The numbers that follow are not calculations or measurements: all are machine-learned estimates of what the specified method would give. Some random noise has been added.

We report the ML-estimated HSE06 pair binding energy (neutral charge states, negative if unbound) for Fe at a site normally held by In as a nearest neighbour of a single Mo interstitial in InP as 1.97 eV.
In the ML-estimated HSE06 description of the 1NN complex of substitutional O on the N site with the Pt interstitial in GaN (remark: all defects neutral), the pair binding energy is 1.54 eV.
Density functional theory with ML-estimated HSE06 puts the defect binding energy (pair and separate parts all uncharged, positive means bound) for the first-neighbour pair formed by the F interstitial and an interstitial Pt atom in cubic BN at about 5.1 eV.
With the ML-estimated HSE06 functional, the pair binding energy (neutral charge states, negative if unbound) for an extra Ru atom between lattice sites and the Pd_i defect side by side in zinc-blende ZnS works out to 1.24 eV.
The predicted binding energy (cost of moving the two defects far apart, all species neutral) for a complex of an interstitial vanadium atom and a single B atom replacing Si at nearest-neighbour separation in 4H-SiC, using ML-estimated HSE06, is 3.72 eV.
The predicted association energy (energy released on pairing, with all species neutral) for fluorite CaF2 with C at a site normally held by F sitting right next to interstitial Ni, using ML-estimated HSE06, is 5.7 eV.
As for a defect pair in HfZrO4 (Pc) with the Zr vacancy next to the Sr_Hf substitutional defect, the neutral-pair binding energy (positive when the pair is more stable than its separate neutral parts) with ML-estimated HSE06 comes out at 0.4 eV.
The short answer is that the ML-estimated HSE06 neutral-pair binding energy (positive when the pair is more stable than its separate neutral parts) for Co occupying one Cd site paired with As occupying one Te site at nearest-neighbour distance in CdTe (F-43m) is 1.11 eV.
At the ML-estimated HSE06 level, the binding energy (neutral pair relative to its separate neutral parts, positive if bound) for one Li atom in an interstitial position trapped at an empty S lattice site in ZnS (F-43m) is about 1.7 eV.
Using ML-estimated HSE06, we find that the pairing energy (isolated neutral defects minus neutral pair, positive if bound) for a single Ag interstitial adjacent to the Se_O substitutional defect in rutile TiO2 is about 0.3 eV.
Based on ML-estimated HSE06, the pair binding strength (energy by which the neutral pair lies below its separate neutral constituents) for an empty O lattice site and Au on the Hf sublattice in adjacent positions in the polar orthorhombic HfO2 lattice is estimated at 4.8 eV.
Estimated defect-defect binding energy for interstitial Pd next to a single Sc interstitial in bixbyite Y2O3 (remark: all defects neutral) (ML-estimated HSE06): 1.97 eV.
The table lists the ML-estimated HSE06 defect-defect binding energy for GaSb containing the W_i defect and Hf at a site normally held by Ga as nearest neighbours (remark: all defects neutral) as 1.3 eV.
The pair binding energy (neutral charge states, negative if unbound) for the 1NN complex of one Mn atom in an interstitial position with the Zn interstitial in CdTe, according to ML-estimated HSE06, is 1.9 eV.
In this work, the binding energy (energy released when two neutral defects form a neutral pair) for the nearest-neighbour configuration of an interstitial Mo atom and an extra Fe atom between lattice sites in rhombohedral LaAlO3 at the ML-estimated HSE06 level is 1.5 eV.
The predicted complex binding energy (sum of the two neutral formation energies minus that of the neutral pair) for one La atom in place of a host Hf atom adjacent to Se substituting for O in HfO2 (Pca21), using ML-estimated HSE06, is about 0.3 eV.
